Surrogate-model predictions for possibly hypothetical materials

KBaB3O6 in P6_322, at 300 K / ML-r²SCAN / lattice thermal conductivity κl in the absence of isotopic disorder 1.4 W/(m K)
NaZr2N3 in C2/m, temperature: 300 / ML-r²SCAN / directionally averaged lattice thermal conductivity κl at 300 K for a monoisotopic composition (Peierls–Boltzmann equation, r2SCAN) 8 W/(m K)
LuAlO3 in Imma / ML-r²SCAN / directionally averaged lattice thermal conductivity κl at 300 K for a monoisotopic composition (Peierls–Boltzmann equation, r2SCAN) 6 W/(m K)
SrMg5Sb4 in P-3m1, at 300 K / ML-r2SCAN+rVV10 / lattice thermal conductivity κl in the absence of isotopic disorder 1.6 W/(m K)
BaNdSn2S6 in Pmc2_1 / ML-r²SCAN / directionally averaged lattice thermal conductivity κl at 300 K for a monoisotopic composition (Peierls–Boltzmann equation, r2SCAN) 1.4 W/(m K)
RbP(SO4)2 in R-3, at 300 K / ML-r2SCAN+U / lattice thermal conductivity κl in the absence of isotopic disorder 2.0 W/(m K)
Ho2TeS2 in Immm, temperature: 300 / ML-r2SCAN+rVV10 / directionally averaged lattice thermal conductivity κl at 300 K for a monoisotopic composition (Peierls–Boltzmann equation, r2SCAN) 5 W/(m K)
CaMnGa4Se8 in P-4, at 300 K / ML-r2SCAN+rVV10 / lattice thermal conductivity κl in the absence of isotopic disorder 1.6 W/(m K)
GaAl2P3 in Cc, at 300 K / ML-r²SCAN / lattice thermal conductivity κl in the absence of isotopic disorder 39 W/(m K)
Ac8La7GdO24 in Pnma / ML-r²SCAN / directionally averaged lattice thermal conductivity κl at 300 K for a monoisotopic composition (Peierls–Boltzmann equation, r2SCAN) 1.8 W/(m K)
Cu3NbSe4 in C2, at 300 K / ML-r²SCAN / lattice thermal conductivity κl in the absence of isotopic disorder 3 W/(m K)
CeCdAsO in P4/nmm / ML-r²SCAN / directionally averaged lattice thermal conductivity κl at 300 K for a monoisotopic composition (Peierls–Boltzmann equation, r2SCAN) 3.0 W/(m K)